Approximate values from a learned model for materials that may not exist:

At the ML-r2SCAN+rVV10 level, K3SiSe3 [No. 12] (remark: without LO-TO splitting) shows a highest phonon wavenumber at q = 0 (without LO–TO splitting) of 475 cm-1.
At the ML-r2SCAN meta-GGA level, Rb2C3O3N3H [No. 63] (remark: without LO-TO splitting) shows a highest phonon wavenumber at q = 0 (without LO–TO splitting) of 3232 cm-1.
According to ML-r2SCAN meta-GGA, Sm4AlCrBi2O16 [No. 2] (remark: without LO-TO splitting) has a highest phonon wavenumber at q = 0 (without LO–TO splitting) of 739 cm-1.
At the ML-r2SCAN meta-GGA level, layered perovskite strontium pyroniobate [No. 36] (remark: without LO-TO splitting) shows a highest phonon wavenumber at q = 0 (without LO–TO splitting) of 867 cm-1.
At the ML-r2SCAN meta-GGA level, Mg2Ni3O5 [Immm] (remark: without LO-TO splitting) shows a highest phonon wavenumber at q = 0 (without LO–TO splitting) of 561 cm-1.
According to ML-r2SCAN meta-GGA, IrO(AsO4) [C2/c] (remark: without LO-TO splitting) has a highest phonon wavenumber at q = 0 (without LO–TO splitting) of 893 cm-1.
According to ML-r2SCAN meta-GGA, barium aluminum pentafluoride (BaAlF5) [No. 4] (remark: without LO-TO splitting) has a highest phonon wavenumber at q = 0 (without LO–TO splitting) of 684 cm-1.
At the ML-r2SCAN+U level, MgVSiO5 [P1] (remark: without LO-TO splitting) shows a highest phonon wavenumber at q = 0 (without LO–TO splitting) of 1007 cm-1.
According to ML-r2SCAN+rVV10, Cs3BSb2 [No. 15] (remark: without LO-TO splitting) has a highest phonon wavenumber at q = 0 (without LO–TO splitting) of 903 cm-1.
At the ML-r2SCAN+rVV10 level, Cs9Ge3As7Se21 [No. 2] (remark: without LO-TO splitting) shows a highest phonon wavenumber at q = 0 (without LO–TO splitting) of 326 cm-1.
According to ML-r2SCAN meta-GGA, BaPdSnS4 [No. 140] (remark: without LO-TO splitting) has a highest phonon wavenumber at q = 0 (without LO–TO splitting) of 394 cm-1.
According to ML-r2SCANh, Ba8NdTa5O22 [C2221] (remark: without LO-TO splitting) has a highest phonon wavenumber at q = 0 (without LO–TO splitting) of 874 cm-1.
At the ML-r2SCAN+rVV10 level, Ag2In2TeSe3 [C2] (remark: without LO-TO splitting) shows a highest phonon wavenumber at q = 0 (without LO–TO splitting) of 206 cm-1.
According to ML-r2SCAN meta-GGA, Cs3ScPt2O6F2 [No. 164] (remark: without LO-TO splitting) has a highest phonon wavenumber at q = 0 (without LO–TO splitting) of 704 cm-1.
At the ML-r2SCAN+U level, magnesium difluoride (MgF2) [No. 142] (remark: without LO-TO splitting) shows a highest phonon wavenumber at q = 0 (without LO–TO splitting) of 558 cm-1.
At the ML-r2SCANh level, RbCa2IO6 [No. 58] (remark: without LO-TO splitting) shows a highest phonon wavenumber at q = 0 (without LO–TO splitting) of 772 cm-1.
At the ML-r2SCAN+rVV10 level, Al5In2Ga5Ge2Bi2 [No. 35] (remark: without LO-TO splitting) shows a highest phonon wavenumber at q = 0 (without LO–TO splitting) of 329 cm-1.
At the ML-r2SCAN+U level, barium ferroniobate (Ba2FeNbO6) [No. 164] (remark: without LO-TO splitting) shows a highest phonon wavenumber at q = 0 (without LO–TO splitting) of 789 cm-1.
At the ML-HSEsol level, Si27As4 [No. 217] (remark: without LO-TO splitting) shows a highest phonon wavenumber at q = 0 (without LO–TO splitting) of 522 cm-1.
According to ML-r2SCAN+rVV10, Zr5Co6Si6 [P-1] (remark: without LO-TO splitting) has a highest phonon wavenumber at q = 0 (without LO–TO splitting) of 438 cm-1.
At the ML-r2SCAN meta-GGA level, Sr5V3O12Cl [P63/m] (remark: without LO-TO splitting) shows a highest phonon wavenumber at q = 0 (without LO–TO splitting) of 913 cm-1.
According to ML-r2SCAN meta-GGA, Zr5Cu5Sn3Pb2O25 [No. 8] (remark: without LO-TO splitting) has a highest phonon wavenumber at q = 0 (without LO–TO splitting) of 718 cm-1.
At the ML-r2SCAN+U level, Sr2CeRuO6 [No. 14] (remark: without LO-TO splitting) shows a highest phonon wavenumber at q = 0 (without LO–TO splitting) of 705 cm-1.
At the ML-r2SCAN meta-GGA level, trivanadium tetrasulfide (V3S4) [No. 12] (remark: without LO-TO splitting) shows a highest phonon wavenumber at q = 0 (without LO–TO splitting) of 386 cm-1.